# Surrogate-model predictions (not simulated directly)

Ba2Sr2SnP in P-6m2 was studied in ML-r2SCAN, where its ρ0λ along the best axis equals 74 ×10⁻¹⁶ Ω m².
Within ML-r2SCAN, Y₉Ta₃N₂ in #164 is found to have a ρ0λ along the best axis of 27.0 ×10⁻¹⁶ Ω m².
Within ML-r2SCAN, Mg₃Sc₂Mn₃Al₃In₂ in #148 is found to have a ρ0λ along the best axis of 22.0 ×10⁻¹⁶ Ω m².
Within ML-r2SCAN, SbNb₂Te₄ in #12 is found to have a ρ0λ along the best axis of 24.2 ×10⁻¹⁶ Ω m².
Pt₂PdSi in #63 was studied in ML-r2SCAN, where its ρ0λ along the best axis equals 10.4 ×10⁻¹⁶ Ω m².
Within ML-r2SCAN, YMg₁₁Rh in #12 is found to have a ρ0λ along the best axis of 14.1 ×10⁻¹⁶ Ω m².
La2Be2Ga8Si3W3 in P42/n was studied in ML-r2SCAN, where its ρ0λ along the best axis equals 27.4 ×10⁻¹⁶ Ω m².
Zr₇Sc₅Ta₂₈Ti₇Sn₂ in #107 was studied in ML-r2SCAN, where its ρ0λ along the best axis equals 10.5 ×10⁻¹⁶ Ω m².